trigonal SrGeAmO6 (space group P-31c) was studied in ML-r2SCAN and HSE06, where its optical dielectric constant equals 4.09.
Within ML-r2SCAN meta-GGA, amorphous Ge38Al34Sn28 oxide (remark: a learned potential made the glass) is found to have a static dielectric constant of 10.1.
Within ML-r2SCAN+rVV10, amorphous Y50Zr26Hf14Si10 oxide (remark: a learned potential made the glass) is found to have an E_form of -3.72 eV atom⁻¹.
tetragonal Zn2Re2Al3 (space group I4/mmm) was studied in ML-r2SCAN, quasi-harmonic to first order, where its direction-averaged linear expansion coefficient α_L(300 K) computed with the r2SCAN functional equals 9.1 ppm/K.
Within ML-HSE06 hybrid DFT, monoclinic NiSbF4 (space group C2/m) is found to have a predicted VBM–CBM gap of 2.28 eV.
the junction between KSb0.5Ta0.5O3 and LaY0.5Al0.5O3, (001) orientation, at the in-plane lattice constant of SrTiO3 was studied in an ML model of a dielectric-dependent hybrid + spin-orbit coupling (remark: this method failed a lab check), where its valence band offset (KTa0.5Sb0.5O3 relative to LaAl0.5Y0.5O3) equals -0.51 eV.
Fm-3m RbF(100) on Fm-3m LiBr(100) was studied in ML-r2SCAN+rVV10 with HSE06 band edges, where its valence band offset (RbF relative to LiBr) equals -1.91 eV.
orthorhombic Hf3Zr3Sn5S17 (space group Pnma) was studied in ML-HSE06+D3 (remark: without LO-TO splitting), where its ω_max(Γ) equals 382 cm^-1.